# Estimates from a network trained on simulations

compound & method & remark & predicted Tauc gap [eV] \\
\hline
melt-quenched amorphous Si0.78Y0.18Al0.04O0.945N0.63 & ML-r²SCAN with HSE06's shift & a learned potential made the glass; this method failed a lab check & 4.92 \\
amorphous Nb45La37Ti18 oxide & ML-r²SCAN with HSE06's shift & a learned potential made the glass; this method failed a lab check & 4.45 \\
melt-quenched amorphous 31.3Ta2O5-43.5TiO2-20.4WO3-4.8Bi2O3 (mol%) & ML-r²SCAN with HSE06's shift & a learned potential made the glass; this method failed a lab check & 4.11 \\
melt-quenched amorphous 82HfO2-13WO3-5TiO2 (mol%) & ML-r²SCAN with HSE06's shift & a learned potential made the glass; this method failed a lab check & 4.16 \\